Neural-network predictions for materials that may not exist (not simulated directly):

| Formula | Space group | System | Functional | Remark | Result |
|---|---|---|---|---|---|
| triclinic CrMn2O4 | P-1 | - | ML-r2SCAN+U | - | hole mass 3 m0 |
| hexagonal Pt3Zr | P63/mmc | (11-21) facet | ML-DFT (r2SCAN) | - | electron work function 4.9 eV |
| LaTbAl | P63/mmc | (11-20) surface | ML-DFT-PBEsol | - | electron work function 3.4 eV |
| rhombohedral In2Y2H2Se7 | R-3 | Y-on-Se antisite (Y_Se), growth conditions giving the lowest defect formation energy | ML-r2SCAN+rVV10 with HSE06 band edges | further charges may be stable | defect formation energy with EF halfway between the VBM and CBM 3.5 eV |
| amorphous Al62Cu38 at 2.757 g/cm³ | - | - | ML-r2SCAN+rVV10 | a learned potential made the glass | modulus of elasticity in tension 150 GPa |
| orthorhombic Pd2LaGe8 | Imm2 | - | ML-DFT (r2SCAN) | - | bulk modulus B 86 GPa |
| RaCrO4 | Pnma | neutral Cr vacancy, Cr-rich | ML-DFT (r2SCAN) | - | formation enthalpy 10.7 eV |
| largely disordered FeTl on top of amorphous ZrO2 | - | - | ML-DFT (r2SCAN) | a learned potential made the glass; this method failed a lab check | effective workfunction Φ_eff 4.0 eV |